# Surrogate-model predictions for materials that may not exist (not calculations)

| Formula | Symmetry | Method | Birefringence at long wavelengths |
|---|---|---|---|
| Sn3Bi2Se6 | R-3m | ML-r2SCAN+rVV10 shifted to the HSE06 gap | 0.253 |
| CsPb(IrF4)Br2 | P-4m2 | ML-r2SCAN shifted to the HSE06 gap | 0.089 |
| C8H9SnO6 | P-1 | ML-r2SCAN+rVV10 shifted to the HSE06 gap | 0.258 |
| LiCsN2H4S2O6 | P-1 | ML-r2SCAN shifted to the HSE06 gap | 0.0156 |